{"formula": "Ag2SbB2", "sg": "C2/m", "xc": "ML-r²SCAN", "interband part of Im ε(ω) at a photon energy of 0.75 eV": 17.8}
{"formula": "HgB2Se4", "sg": "Fd-3m", "xc": "ML-r²SCAN", "F_vib including zero-point energy at 600 K [meV per atom]": -125}